These calculated values have been blurred a little, so none is exact

h-boron nitride (space group #194), Mg(B)-B(N) pair | approximate HSE | (+/0) level relative to the valence band maximum 2.68 eV
alpha-gallium nitride, Li(Ga)-Be(Ga) pair | approximate HSE | (2−/3−) level's depth below the conduction band minimum 1.16 eV
rhombohedral yttrium oxyfluoride, S(i) diffusion, charge state +2 | approximate r²SCAN (remark: In r2SCAN a form with the displaced host atom further from the guest, or the host further rearranged, lies up to 0.6 eV below the lowest compact form; In r2SCAN the search met a form with two or more host atoms on other elements' sites, 2.3 eV under the path's top) | migration barrier in the (0 0 1) plane 1.33 eV
anatase titanium dioxide (space group #141), N(O)-N(O) pair | approximate HSE (remark: N_O–N_O(+6) may not be converged; a level of N_O–N_O may be missing) | (6+/4+) level relative to the valence band maximum 1.19 eV
hexagonal lanthanum oxide, vacancy-assisted diffusion of substitutional indium on lanthanum sites, charge state -3 | approximate r²SCAN | migration barrier in the (0 0 1) plane 1.74 eV
monoclinic zirconia, Ti(Zr)-La(Zr) pair | approximate HSE (remark: the host may rearrange around La_Zr–Ti_Zr(+1); the host may rearrange around La_Zr–Ti_Zr(+2)) | (2+/+) level relative to the valence band maximum 0.4 eV
monoclinic hafnium oxide (space group #14), Ta(Hf)-In(Hf) pair | approximate HSE | binding energy Eb ((In(Hf)–Ta(Hf))[−] formed from In(Hf)[−] + Ta(Hf)[0], energy released on pairing) 0.48 eV
diamond cubic silicon (space group #227), Si(i)-Bi(Si) pair | approximate HSE | (+/0) level relative to the valence band maximum 1.17 eV
monoclinic ordered Hf0.5Zr0.5O2 (space group #7), La(Hf)-Al(Hf) pair, an ordered alloy | approximate HSE (remark: the host may rearrange around Al_Hf–La_Hf(+1); the host may rearrange around La_Hf(+1)) | binding energy Eb ((Al(Hf)–La(Hf))[+] formed from Al(Hf)[0] + La(Hf)[+], energy released on pairing) 1.43 eV
4H-silicon carbide, V(C)-Mg(Si) pair | approximate HSE | (0/−) level relative to the valence band maximum 2.11 eV
alpha-quartz SiO2 (space group P3221), C on Si's site next to Mg on Si's site | approximate HSE (remark: the host may rearrange around C_Si–Mg_Si(+1); C_Si–Mg_Si can rearrange into a lower defect) | (+/0) level relative to the valence band maximum 1.75 eV
cubic zinc selenide, V(Zn)-V(Se) pair | approximate HSE | (0/2−) level relative to the valence band maximum 2.19 eV
bixbyite indium oxide, F(i)-F(i) pair | approximate HSE (remark: F_i–F_i can rearrange into a lower defect; F_i can rearrange into a lower defect) | binding energy Eb ((F(i)–F(i))[−] formed from F(i)[−] + F(i)[0], energy released on pairing) 0.45 eV
zinc blende gallium arsenide (space group #216), H(i)-N(As) pair | approximate HSE (remark: the host may rearrange around N_As–H_i(-1)) | binding energy Eb ((N(As)–H(i))[−] formed from N(As)[0] + H(i)[−], energy released on pairing) 1.07 eV
beta-Ga2O3 (space group C2/m), Ca on Ga's site next to Li on Ga's site | approximate HSE (remark: the host may rearrange around Ca_Ga–Li_Ga(+1)) | binding energy Eb ((Ca(Ga)–Li(Ga))[+] formed from Ca(Ga)[0] + Li(Ga)[+], energy released on pairing) 1.14 eV
2H-WS2 (space group P63/mmc), vacancy of S next to interstitial H | approximate HSE | (0/−) level relative to the valence band maximum 0.93 eV
wurtzite aluminum nitride, H(i)-Ti(Al) pair | approximate HSE | binding energy Eb ((Ti(Al)–H(i))[0] formed from Ti(Al)[+] + H(i)[−], energy released on pairing) 1.53 eV
diamond-cubic Ge (space group Fd-3m), N on Ge's site next to interstitial O | approximate HSE | binding energy Eb ((N(Ge)–O(i))[+] formed from N(Ge)[+] + O(i)[0], energy released on pairing) 0.75 eV
argutite (germanium dioxide), F(O)-F(O) pair | approximate HSE | binding energy Eb (neutral defects, energy released on pairing) -0.2 eV
theta-Al2O3 (space group C2/m), Hf on Al's site next to N on O's site | approximate HSE | (0/−) level relative to the valence band maximum 6.71 eV
tetragonal strontium titanate, Fe(Ti) defect | approximate HSE (remark: sensitive to the host's soft mode; the perfect host can distort, which the reference lacks) | (+/−) level relative to the valence band maximum 1.41 eV
rhombohedral lanthanum aluminate, Pt(i) diffusion, charge state +2 | approximate r²SCAN | three-dimensional migration energy 4.13 eV
zinc blende Si0.5Ge0.5, H(i)-B(Ge) pair, an ordered alloy | approximate HSE | (0/2−) level relative to the valence band maximum 0.82 eV
cuprite cuprous oxide, Zn(Cu)-Zn(Cu) pair | approximate HSE | (+/0) level relative to the valence band maximum 1.13 eV
hafnon (hafnium silicate), P(Si)-N(O) pair | approximate HSE | binding energy Eb ((N(O)–P(Si))[0] formed from N(O)[−] + P(Si)[+], energy released on pairing) 1.03 eV
rutile tin dioxide (space group #136), Ta(Sn)-N(O) pair | approximate HSE (remark: N_O–Ta_Sn(+6) may not be converged; the host may rearrange around N_O–Ta_Sn(+6); N_O(+5) can rearrange into a lower defect; N_O(+5) may not be converged; the host may rearrange around N_O(+5)) | binding energy Eb ((N(O)–Ta(Sn))[6+] formed from N(O)[5+] + Ta(Sn)[+], energy released on pairing) -0.65 eV
zinc-blende AlAs (space group F-43m), vacancy of Al next to a vacancy of As | approximate HSE (remark: v_Al can rearrange into a lower defect) | binding energy Eb (Fermi level at the conduction band minimum, energy released on pairing) 0.98 eV
cubic C (carbon) (space group #227), S(C)-P(C) pair | approximate HSE | binding energy Eb ((P(C)–S(C))[−] formed from P(C)[0] + S(C)[−], energy released on pairing) 1.78 eV
cubic zinc sulfide, H(i) defect | approximate HSE | (+/−) level's depth below the conduction band minimum 1.38 eV
InGaZnO4 (space group P2/m), Ga on Zn's site next to a vacancy of Zn, an ordered alloy | approximate HSE (remark: the host may rearrange around v_Zn(0)) | binding energy Eb (neutral defects, energy released on pairing) 2.02 eV
orthorhombic nickel monosilicide, vacancy-assisted diffusion of substitutional vanadium on nickel sites | approximate r²SCAN (remark: The search reached its limit of time before it had tried every likely hop, so a lower path is likelier than usual) | E_mig along [0 1 0] 2.14 eV
zinc blende ZnTe, P(i) diffusion, charge state -1 | approximate r²SCAN (remark: The final single points moved r2SCAN's barrier by -0.15 eV, so it depends on the k-points, or on which electronic state a run finds) | energy barrier for migration in at least the [1 0 -1] direction 0.71 eV